OK so FePb<sub>6</sub>NO<sub>10</sub> has an ML-estimated mean atomic volume of 15.93 Å³ per atom.
The ML-estimated volume per atom of CaHgGe takes the value 23.5 Å³.